Estimates, from a fitted model

# ML-estimated volume per atom [Å³]; ML-estimated formation energy [eV/atom]
PuLu4O8 (C2/c) = 13.86 -3.8
MgH12C3UO7 = 9.15 -1.2
AsPU = 20.0 -1.0
PuAu3 = 19.63 -0.54
U2Co2Sn = 18.41 -0.27
In6Pd20U3 = 17.00 -0.56
PuNi2Mn3 = 15.05 -0.23
S5Th2 = 21.9 -2.0